Estimates for ideal, clean interfaces

Within estimated r2SCAN+rVV10, Co2MnGa (110) on top of FePt (001) is found to have a work of separation (WoS) of 4.8 J m-2.